The following values are all machine-learning estimates of the named functional's results, rather than calculations or measurements. Some random noise has been added.

ML-estimated r2SCAN puts the segregation energy per atom (most stable interface position minus a position inside the semiconductor) for one Pt atom in an interstitial position at the interface of Ru on Ge(111) (remark: an idealized interface) at -1.56 eV.
Q: What is the ML-estimated r2SCAN segregation energy (dopant energy at the best interface site minus that inside the semiconductor) for a single Pt interstitial placed at the ScNi5 (relaxed from COD 1523295)-on-SiGe(110) interface (remark: an idealized interface)? A: -2.00 eV.
System: an overlayer of Ba(110) on Zr-ended ZrB2(0001) (aluminium diboride structure) with a sheet density of 7.7e14 F atoms per cm² at the buried interface (remark: this method has passed no lab check, and failed one on pairs that react); functional: ML-estimated r2SCAN+rVV10; relaxed separation work: 1.23 J/m².
Next is one Ga atom in place of a host Si atom at the boundary between Si(001) and a film of YIn3 (remark: an idealized interface), where ML-estimated r2SCAN puts the segregation energy (best interface site versus semiconductor bulk, negative values favour pile-up) at -1.08 eV.
The defect binding energy (pair and separate parts all uncharged, positive means bound) that ML-estimated HSE06 assigns to a vacancy on the Ca sublattice immediately neighbouring Cl at an interstitial site in fluorite CaF2 is 4.7 eV.
Property: segregation energy (dopant energy at the best interface site minus that inside the semiconductor); system: an extra S atom between lattice sites placed at the Nb3Ge-on-Ge(110) interface (remark: an idealized interface); ML-estimated r2SCAN value: -2.09 eV.
Evaluating the pair binding strength (energy by which the neutral pair lies below its separate neutral constituents) for the first-neighbour pair formed by the Cu_i defect and the Mn_Ge substitutional defect in SiGe, ordered as zinc blende (the real alloy is random) with ML-estimated HSE06 gives about 1.9 eV.
Next is SiGe containing an interstitial F atom and the Ca-on-Ge substitution as nearest neighbours, where ML-estimated HSE06 puts the neutral-pair binding energy at about 2.2 eV.
The ML-estimated HSE06 functional places the binding energy (drop in energy from two distant neutral defects to one neutral pair) for the nearest-neighbour pair of the P-on-Si substitution and substitutional Br on the Ge site in SiGe at about 2.08 eV.
Estimated work of separation after relaxation for the interface between Sn(100) and corundum-type Al2O3(0001) containing 6.0 atoms of C per square nanometre (remark: not checked against measurements) (ML-estimated r2SCAN): 0.26 J/m².
ML-estimated r2SCAN+rVV10 predicts the interfacial work of separation (both surfaces relaxed, impurity retained by the one that binds it more strongly) for the Pt(111)-on-YOF(0001) (rhombohedral oxyfluoride structure) interface carrying S at a dose of 3.5e14 cm^-2 (remark: this method failed a lab check: a work of adhesion's change between two substrates) to be about 0.3 J/m².
Modelling the nearest-neighbour pair of Co occupying one Hf site and Te occupying one O site in hafnon, HfSiO4 with ML-estimated HSE06, one finds that the pairing energy (isolated neutral defects minus neutral pair, positive if bound) is about 3.8 eV.
